calcium vanadium nitride (Ca2VN3) (space group #36), (100) surface; ML-r2SCAN meta-GGA; valence band maximum below the vacuum level 2.88 eV
Fe4Ga2GeInIr3 (space group #191); ML-r2SCAN meta-GGA; plasma energy ħω_p 3.24 eV
La3Al3Te6S2 (space group P-6m2); ML-r2SCAN+rVV10; estimated bandgap 0.88 eV
β-Al2O3/β-(AlxGa1−x)2O3 (x = 0.25) heterojunction (substrate: β-Al0.25In0.25Ga1.5O3(001)); an ML model of a dielectric-dependent hybrid+SOC (remark: this method failed a lab check); valence band discontinuity ΔE_v (positive if higher in the first layer) -0.33 eV